Estimated by a model fitted to DFT

formula & theory & remark & work of separation [J/m²] \\
\hline
LaRh(111)/Ho(0001) junction & surrogate r²SCAN+rVV10 & - & 2.35 \\
Ni$_{2}$In$_{3}$(01$\bar{1}$1)/AuSn$_{4}$(110) junction & surrogate r²SCAN+rVV10 & - & 1.52 \\
Pnma YCuS2(100) on P21/m In6S7(001) & surrogate r²SCAN+rVV10 & - & 0.62 \\
Pt$_{2}$Te$_{3}$(0001)/ZnSiO$_{3}$(100) junction & surrogate r²SCAN+rVV10 & this method failed a lab check: work of separation & 0.49 \\
TiSe(10$\bar{1}$0)/TmAu(100) junction & surrogate r²SCAN+rVV10 & - & 2.13 \\
Cu$_{2}$CdSnS$_{4}$(001)/NaCl(100) junction & surrogate r²SCAN+rVV10 & - & 0.35 \\
AlB$_{2}$(0001)/HfTe$_{3}$(001) junction & surrogate r²SCAN+rVV10 & - & 0.51 \\
NdCd(110)/Cu$_{3}$NbS$_{4}$(110) junction & surrogate r²SCAN+rVV10 & this method failed a lab check: work of separation & 1.75 \\
Pm-3m ScPt3(100) on R32 Ni3Se2(10-11) & surrogate r²SCAN+rVV10 & - & 2.17 \\
BaBr$_{2}$(001)/cubic CdS(111)A junction & surrogate r²SCAN+rVV10 & - & 0.47 \\
Ta$_{4}$AlC$_{3}$(0001)/Ti(0001) junction & surrogate r²SCAN+rVV10 & - & 4.92 \\
CoSn$_{2}$(110)/SrGeTeO$_{6}$(11$\bar{2}$0) junction & surrogate r²SCAN+rVV10 & this method failed a lab check: work of separation & 1.67 \\
LuIr$_{2}$(111)/MgAu(111) junction & surrogate r²SCAN+rVV10 & - & 2.8 \\
Pnma TiB(101) on Fm-3m VH2(111) & surrogate r²SCAN+rVV10 & - & 3.44 \\
HoMg(100)/Tm(10$\bar{1}$0) junction & surrogate r²SCAN+rVV10 & - & 2.05 \\
ZnTiO$_{3}$(10$\bar{1}$4) covered by Y(0001) & surrogate r²SCAN+rVV10 & this method failed a lab check: a work of adhesion's change between two substrates & 2.99 \\
CoB(110)/Re(0001) junction & surrogate r²SCAN+rVV10 & - & 4.99 \\
TaC(100)/AcOCl(001) junction & surrogate r²SCAN+rVV10 & this method failed a lab check: work of separation & 0.41 \\
I4/mcm Ta2Si(112) on R-3c Fe2O3(0001) & surrogate r²SCAN+rVV10 & this method failed a lab check: work of separation & 3.54 \\
PtAl(110)/PtGe$_{2}$(110) junction & surrogate r²SCAN+rVV10 & - & 2.56 \\
R-3c Ga2O3(01-12) on P-1 HfZrO4(001) [baddeleyite (001)] & surrogate r²SCAN+rVV10 & - & 2.54 \\
SrGa$_{4}$(112)/TmTl(111) junction & surrogate r²SCAN+rVV10 & - & 1.76 \\
Tm(10$\bar{1}$1)/MnPt(110) junction & surrogate r²SCAN+rVV10 & - & 3.58 \\
TbZn(111)/RuAl$_{2}$(111) junction & surrogate r²SCAN+rVV10 & this method failed a lab check: work of separation & 2.79 \\